Surrogate-model predictions

- In (110) [I4/mmm]/ScAl₃ (110) [Pm-3m]: ML-estimated r2SCAN+rVV10 work of interfacial separation 1.84 J m-2
- Fm-3m PbS(110) on Pmmm KAuO2(001): ML-estimated r2SCAN+rVV10 work of interfacial separation 0.28 J m-2
- Au(001) on TiO2(100) (rutile structure): ML-estimated r2SCAN+rVV10 (remark: this method failed a lab check: a work of adhesion's change between two substrates) work of separation (WoS) 0.5 J m-2
- Pnma PtGe(011) on Fm-3m Ni(100): ML-estimated r2SCAN+rVV10 work of interfacial separation 3.03 J m-2